- Y3Mg2Ir (space group Cmmm): ML-r2SCAN predicted band-gap energy 0.00 eV
- Pr4AsSe3 (space group R-3m): ML-r2SCAN (remark: 4f levels left out) predicted band-gap energy 0.00 eV
- Ba2TeS5 (space group C2): ML-r2SCAN predicted band-gap energy 1.28 eV
- BaLaAgO3 (space group P2_1/m): ML-r2SCAN predicted band-gap energy 2.79 eV
- Pt3AuSb8 (space group R-3): ML-r2SCAN predicted band-gap energy 0.00 eV
- La2Al2Si (space group Immm): ML-r2SCAN+rVV10 predicted band-gap energy 0.00 eV
- Li2GaBS4 (space group I-4): ML-r2SCAN predicted band-gap energy 3.43 eV
- Y5ZnCu2Ni (space group Pm): ML-r2SCAN predicted band-gap energy 0.00 eV
- Ba24Cr7MoO48 (space group Cm): ML-r2SCAN predicted band-gap energy 0.64 eV
- Ho2TaPb3 (space group Cmmm): ML-r2SCAN (remark: 4f levels left out) predicted band-gap energy 0.00 eV
- Cs(H2MoO3)(HMoO3) (space group P1): ML-r2SCAN predicted band-gap energy 1.43 eV
- La3CoIn (space group P6_3/mmc): ML-r2SCAN predicted band-gap energy 0.00 eV
- C6K6AgBF4N4 (space group Pc): ML-r2SCAN+rVV10 predicted band-gap energy 3.29 eV
- RbRuC (space group P6_3/mmc): ML-r2SCAN predicted band-gap energy 0.00 eV
- Ba2Ca2Te2SeS (space group I4/mmm): ML-r2SCAN+rVV10 predicted band-gap energy 1.81 eV
- Yb2CBi (space group P6_3/mmc): ML-r2SCAN predicted band-gap energy 0.00 eV
- CaScZn17 (space group P-4m2): ML-r2SCAN predicted band-gap energy 0.00 eV
- K4AgBiTe (space group R3m): ML-r2SCAN+rVV10 predicted band-gap energy 1.04 eV
- Fe2NiIr9 (space group P4/mmm): ML-r2SCAN predicted band-gap energy 0.00 eV
- Sb2O3 (antimony trioxide) (space group R-3m): ML-rev-vdW-DF2 predicted band-gap energy 1.89 eV
- Ni5Al2Zn (space group I4/mmm): ML-r2SCAN predicted band-gap energy 0.00 eV
- Zr4IrBi2 (space group I4/mcm): ML-r2SCAN predicted band-gap energy 0.00 eV
- CoGa2Se4 (space group Pna21): ML-r2SCAN+rVV10 predicted band-gap energy 1.31 eV
- ScAlB4 (space group Pbam): ML-PBEsol predicted band-gap energy 0.00 eV